Surrogate-model predictions

{"formula": "SiC", "sg": "P63mc", "case": "vacancy-mediated F diffusion, 4H, on Si's site, paired with a vacancy of Si, charge +1", "xc": "ML-r2SCAN", "diffusion barrier [eV]": 6.74}
{"formula": "ZnO", "case": "mobile interstitial Nb in the +3 charge state, wurtzite", "xc": "ML-r2SCAN", "migration barrier [eV]": 1.23}